None of the values below was calculated or measured; each is a machine-learned estimate of what the named method would yield. Some random noise has been added.

When a single Sc interstitial at the boundary between Si(001) and a film of amorphous HfO2 (remark: an idealized interface; a learned potential made the glass) is treated with ML-predicted r2SCAN, the segregation energy per dopant atom is about -3.80 eV.
Note on a single Cl interstitial at the interface that Ge(001) forms with PdIn (remark: an idealized interface): best-site segregation energy with ML-predicted r2SCAN is -2.6 eV.
Our ML-predicted r2SCAN estimate of the segregation energy (best interface site versus semiconductor bulk, negative values favour pile-up) for PtSi on Ge(111) with the vanadium interstitial at the interface (remark: an idealized interface) is -1.8 eV.
We report the ML-predicted r2SCAN segregation energy (dopant energy at the best interface site minus that inside the semiconductor) for an interstitial Pd atom at the junction of Pb (fcc) and Si(110) (remark: an idealized interface) as -1.7 eV.
For substitutional Sb at the interface of SiGe(001) with an overlayer of LuSi (remark: an idealized interface), the ML-predicted r2SCAN interface segregation energy is 0.08 eV.
Evaluating the segregation energy (energy change on moving the dopant from inside the semiconductor to its most stable interface site) for an interface between YAu (relaxed from COD 1510318) and Si(110) containing substitutional Se (remark: an idealized interface) with ML-predicted r2SCAN gives -2.6 eV.
In the ML-predicted r2SCAN description of a single Zr interstitial at the Si(110) face beneath a layer of Ca5Ge3 (remark: an idealized interface), the segregation energy (best interface site versus semiconductor bulk, negative values favour pile-up) is -1.0 eV.
For P substituting for Si at the Si(110) face beneath a layer of Be (remark: an idealized interface), ML-predicted r2SCAN gives the interface segregation energy (referenced to the dopant inside the semiconductor, negative if the best interface site attracts it) as -1.3 eV.
The dopant segregation energy (positive if the dopant prefers the semiconductor interior to every interface site) obtained with ML-predicted r2SCAN for an extra Pt atom between lattice sites located at the SiGe(110)/Ru boundary (remark: an idealized interface) is -1.59 eV.
Note on the C_i defect at the plane of contact between Zr3Si2 and Ge(111) (remark: an idealized interface): segregation energy (final minus initial energy as the dopant leaves the semiconductor interior for the best interface site) with ML-predicted r2SCAN is -3.7 eV.
ML-predicted r2SCAN predicts the interface segregation energy (lowest-energy interface site minus semiconductor bulk site) for the W_i defect at an interface site in the amorphous Nb2O5/Si(001) stack (remark: an idealized interface; a learned potential made the glass) to be -0.1 eV.
Going by ML-predicted r2SCAN, the bulk-to-interface segregation energy for an interface between Pd2Si and SiGe(110) containing a single W interstitial (remark: an idealized interface) should be about -2.3 eV.
Evaluating the bulk-to-interface segregation energy for one Al atom in place of a host Ge atom placed at the TiGe2-on-Ge(111) interface (remark: an idealized interface) with ML-predicted r2SCAN gives -0.48 eV.
